Estimates for ideal, clean interfaces

[ML-estimated r2SCAN+rVV10] Sn(100) (I41/amd) with an Al(100) (Fm-3m) overlayer: work of separation per unit area = 1.27 J/m2
[ML-estimated r2SCAN+rVV10] LaPd3(100) (Pm-3m) with a Zr5Al3C(10-10) (P63/mcm) overlayer: work of separation per unit area = 3.96 J/m2
[ML-estimated r2SCAN+rVV10] K2PtS2(011) (Immm) with a RbDyS2(0001) (R-3m) overlayer: work of separation per unit area = 0.48 J/m2
[ML-estimated r2SCAN+rVV10] F-43m BP(110) on Fm-3m Xe(110): work of separation per unit area = 0.18 J/m2
[ML-estimated r2SCAN+rVV10] CuSe2(010) (Pnnm) with a TaP(001) (I41md) overlayer: work of separation per unit area = 3.26 J/m2
[ML-estimated r2SCAN+rVV10] Al-ended Nb2AlC(0001) (211 MAX structure)–Ru(0001) interface (remark: this method has passed no lab check, and failed one on pairs that react): interface separation energy = 4.79 J/m2
[ML-estimated r2SCAN+rVV10] ThOTe(001) (P4/nmm) with a B13C2(0001) (R-3m) overlayer (remark: this method failed a lab check: work of separation): work of separation per unit area = 0.79 J/m2
[ML-estimated r2SCAN+rVV10] YNiBi(110) (F-43m) with a RhSi(100) (P213) overlayer (remark: this method failed a lab check: work of separation): work of separation per unit area = 2.14 J/m2
[ML-estimated r2SCAN+rVV10] Li3Sb(110) (Fm-3m) with an AlGaAs2(100) (P-4m2) [zincblende (110)] overlayer: work of separation per unit area = 0.87 J/m2
[ML-estimated r2SCAN+rVV10] Cs2PtCl6(111) (Fm-3m) with a Cs2SnCl6(111) (Fm-3m) overlayer: work of separation per unit area = 0.34 J/m2
[ML-estimated r2SCAN+rVV10] P63/mmc Ti2GaC(0001) on I4/mcm Hf2Ge(101): work of separation per unit area = 3.64 J/m2
[ML-estimated r2SCAN+rVV10] BaPdS2(010) (Cmcm) with an YCuO2(10-10) (P63/mmc) overlayer: work of separation per unit area = 0.63 J/m2
[ML-estimated r2SCAN+rVV10] InP(100) (F-43m) with a PbBrF(001) (P4/nmm) overlayer: work of separation per unit area = 0.48 J/m2
[ML-estimated r2SCAN+rVV10] I-42m Cu2HgSiTe4(001) on F-43m BP(100): work of separation per unit area = 1.41 J/m2
[ML-estimated r2SCAN+rVV10] CoAsS(100) (Pca21) with an YRh2(100) (Fd-3m) overlayer (remark: this method failed a lab check: work of separation): work of separation per unit area = 2.9 J/m2
[ML-estimated r2SCAN+rVV10] WSi2(110) (I4/mmm) with a ZrNi3(0001) (P63/mmc) overlayer: work of separation per unit area = 4.4 J/m2